ML-HSE predicts that the (001) surface of Cs2Ag(CO3)2 (space group C2/m) (from the bulk band edges) has an ionisation energy of 4.59 eV.
ML-r²SCAN predicts that the orthorhombic Mg$_{2}$SiS$_{4}$(121) surface (space group #62) (from the bulk band edges) has an ionisation energy of 6.88 eV.
ML-HSE predicts that the orthorhombic NaYSiO$_{4}$(100) surface (space group #62) (from the bulk band edges) has an ionisation energy of 5.73 eV.
ML-r2SCAN+rVV10 predicts that the (20-1) surface of LiAlP2S6 (space group C2/c) (from the bulk band edges) has an ionisation energy of 6.56 eV.
ML-r2SCAN+rVV10 predicts that the orthorhombic Sr$_{2}$SnO$_{4}$(021) surface (space group #55) (from the bulk band edges) has an ionisation energy of 4.90 eV.
ML-HSE predicts that the rhombohedral RbBe$_{2}$(BO$_{3}$)F$_{2}$(01$\bar{1}$2) surface (space group #155) (from the bulk band edges) has an ionisation energy of 8.27 eV.
ML-r²SCAN predicts that the (010) surface of ErMoO4F (space group P21/c) (from the bulk band edges) (remark: 4f levels left out) has an ionisation energy of 8.88 eV.
ML-r2SCAN+U predicts that the (001) surface of Sr2Mn(SbO4)2 (space group P21/c) (from the bulk band edges) has an ionisation energy of 4.52 eV.
ML-HSE predicts that the triclinic K$_{2}$TlAgAu$_{2}$F$_{18}$(111) surface (space group #2) (from the bulk band edges) has an ionisation energy of 10.09 eV.
ML-r²SCAN predicts that the monoclinic Rb$_{2}$Nb$_{3}$O$_{5}$F$_{7}$(100) surface (space group #15) (from the bulk band edges) has an ionisation energy of 6.24 eV.
ML-r²SCAN predicts that the orthorhombic Gd$_{2}$NCl$_{3}$(011) surface (space group #72) (from the bulk band edges) has an ionisation energy of 6.46 eV.
ML-HSE gives the triclinic Tl$_{2}$Fe$_{2}$Hg$_{3}$I$_{12}$(100) surface (space group #1) (from the bulk band edges) an ionisation energy of 6.41 eV.
ML-HSE predicts that the tetragonal Mn$_{8}$Zn$_{2}$O$_{13}$(121) surface (space group #82) (from the bulk band edges) has an ionisation energy of 6.02 eV.
ML-HSE gives the (20-1) surface of LaDyO2Cl2 (space group P21/m) (from the bulk band edges) (remark: 4f levels left out) an ionisation energy of 8.00 eV.
ML-r²SCAN predicts that the (100) surface of NaPdAuF6 (space group P42nm) (from the bulk band edges) has an ionisation energy of 7.51 eV.
ML-r²SCAN predicts that the (100) surface of Sn3PtS4 (space group P42/m) (from the bulk band edges) has an ionisation energy of 5.08 eV.